Estimates from a network trained on simulations

ML-r2SCAN meta-GGA run on Co₄PdRhIn₂ (space group Amm2) finished: mean interband ε2 from 800 to 2500 nm = 35.9
ML-r2SCAN meta-GGA run on AuIr₅Fe₂ (space group I4/mmm) finished: mean interband ε2 from 800 to 2500 nm = 79.4
ML-r2SCAN meta-GGA run on Ir₂Co₅InVLa₂ (space group R32) finished: mean interband ε2 from 800 to 2500 nm = 44.8
ML-r2SCAN meta-GGA run on GaSc₄TeSe₂ (space group P2/m) finished: mean interband ε2 from 800 to 2500 nm = 18.2
ML-r2SCAN meta-GGA run on HoTi4Ir6Pt2 (space group R-3m) finished: mean interband ε2 from 800 to 2500 nm = 41.0
ML-r2SCAN+rVV10 run on CdLa₉Ba₅Te₈Se₈ (space group R-3m) finished: mean interband ε2 from 800 to 2500 nm = 7.0
ML-r2SCAN meta-GGA run on MgRhCr₃ (space group Pm-3m) finished: mean interband ε2 from 800 to 2500 nm = 32.8
ML-r2SCAN meta-GGA run on Zn₄NbLa₂Ge₃ (space group P-4m2) finished: mean interband ε2 from 800 to 2500 nm = 30.2
ML-r2SCAN meta-GGA run on Sr2La5Ga24As3Pd4Pt9 (space group P-4m2) finished: mean interband ε2 from 800 to 2500 nm = 35.2
ML-r2SCAN+rVV10 run on Bi₇In₃₂MgB₃As₂₁ (space group Cmm2) finished: mean interband ε2 from 800 to 2500 nm = 12.4
ML-r2SCAN meta-GGA run on Mg₅InGePt₄ (space group R-3m) finished: mean interband ε2 from 800 to 2500 nm = 43.3
ML-r2SCAN meta-GGA run on RuNbTa₄ (space group P4/mmm) finished: mean interband ε2 from 800 to 2500 nm = 44.7
ML-r2SCAN+rVV10 run on Ti3NbSb8 (space group R-3m) finished: mean interband ε2 from 800 to 2500 nm = 28.0
ML-r2SCAN meta-GGA run on CuRh₄La₆ (space group I-42m) finished: mean interband ε2 from 800 to 2500 nm = 36.9
ML-r2SCAN meta-GGA run on Au₃SrSi₄ (space group P4/mmm) finished: mean interband ε2 from 800 to 2500 nm = 31.6
ML-r2SCAN meta-GGA run on PdW (space group Fd-3m) finished: mean interband ε2 from 800 to 2500 nm = 50.3